KSbO<sub>2</sub> [C2/c] | ML-HSEsol | estimated bandgap energy: 3.0 eV
hexagonal Ce3FeS7Si [No. 173] | ML-HSE | estimated bandgap energy: 1.9 eV
Ti16C5N3 [Cm] | ML-HSE | estimated bandgap energy: 0.0 eV
monoclinic As2SSeTe [No. 14] | ML-HSE | estimated bandgap energy: 1.5 eV
Bi<sub>2</sub>SrSiO<sub>6</sub> [Cmc2<sub>1</sub>] | ML-HSE | estimated bandgap energy: 4.0 eV
AgYSrSe<sub>3</sub> [P2<sub>1</sub>/m] | ML-HSE | estimated bandgap energy: 1.7 eV
W<sub>2</sub>CsO<sub>6</sub>F [C2] | ML-HSE | estimated bandgap energy: 4.2 eV
In<sub>5</sub>LiTe<sub>8</sub> [P-42m] | ML-DD-r²SCANH with spin-orbit coupling | estimated bandgap energy: 1.4 eV